Rough figures, taken from calculations and perturbed at random.

With approximate DFT (r2SCAN), the segregation energy at the deepest site for barium in ruthenium at 850 K is -2.88 eV.
Within approximate r2SCAN (Ansatz, relaxing), the segregation energy per defect for a Σ5(310) grain boundary in Cu with N in hole 1 comes to about -0.53 eV.
Result for the complex formed by a Ga-on-Sn substitution and a H interstitial (Ga_Sn–H_i) in α-SnO, approximate hybrid DFT (HSE06) level, binding energy (positive if they attract) (between neutral defects): 3.1 eV.
For the complex formed by a Ge-on-La substitution and a N-on-O substitution (GeLa–NO) in A-La2O3 (remark: Ge_La–N_O(+6) may not be converged; Ge_La–N_O(+5) may not be converged), approximate hybrid DFT (HSE06) gives the transition level below conduction band (+6/+5) as 4.28 eV.
Entry for the complex formed by an As-on-N substitution and a Zn-on-Ga substitution (AsN–ZnGa) in wurtzite GaN (P6_3mc, No. 186) (remark: As_N–Zn_Ga can rearrange into a lower defect): approximate DFT (r2SCAN) lowest energy found relative to the nearest pair (charge -1, 3.74 Å apart) = 0.06 eV.
Question: For the Si0.5Ge0.5/Ge(001) heterojunction with an interfacial Ge or Si atom replaced by Mg (sheet concentration of 0.78×10¹⁴ atoms/cm²) (remark: the alloy is an ordered stand-in), what is the segregation energy (from the interior of Ge) in approximate DFT (r2SCAN)? Answer: about -0.01 eV.
This section concerns diffusion of Al-site Be via Al vacancies in zinc-blende AlAs (charge state -4) (remark: The guest and the vacancy have formal charges of one sign, so they may repel, and be kept together only by the definition), whose top of the highest hop in which the guest moves in approximate hybrid DFT (HSE06) is about 1.55 eV.
Our approximate r2SCAN (VASP, relaxed) estimate of the segregation energy from the bulk for substitutional As on Si site 1 (2 Ge and 2 Si neighbors) in layer 3 of the a-Ti0.50(Si,Ge)0.50/Si0.5Ge0.5 interface (sample 9) is -0.5 eV.
